Note: every value here is a machine-learned estimate of the named method's result; none was calculated or measured. Some random noise has been added.

For a system consisting of the Tl/Ge(100) heterointerface hosting the Au_i defect (remark: an idealized interface), the estimated r2SCAN meta-GGA segregation energy per dopant atom is -2.9 eV.
Q: What is the estimated r2SCAN+rVV10 work of separation (relaxed, with the impurity staying on whichever surface gives the lower energy) for Sb(0001) bonded to B-terminated ScB2(11-21) with 6.7 atoms of S per square nanometre in between (remark: this method has passed no lab check, and failed one on pairs that react)? A: 0.4 J/m2.
According to estimated HSE06 hybrid DFT, the pair binding energy for neutral pair from neutral constituents (energy released on pairing) for F on Ge's site next to interstitial Cu in diamond-cubic Ge (Fd-3m) equals 2.2 eV.
Estimated r2SCAN meta-GGA puts the relaxed work of separation for a layer of In(101) on a substrate of RuO2(110) with O at 0.40 monolayer coverage sandwiched between them (remark: not checked against measurements) at about 1.8 J/m2.
